Estimates, from a fitted model

# ML-estimated bulk modulus K [GPa]; ML-estimated thermal conductivity k [W/(m K)]
LaIr4Sb9Sn3: 110 2.18
Ti2CrS: 150 5.7
MnCu2O4: 130 3.47
Hf5Mn3: 120 4.93
AsCsCu: 30 1.34
CaMoS4: 43 2.40
MgSb2Sn: 44 4.02
Pd0.4Zn0.6Se: 59 2.56